formula	functional	remark	interlayer separation energy [J m⁻²]
SrB2Se6 bilayer	ML-r2SCAN+rVV10	this method failed a lab check	0.353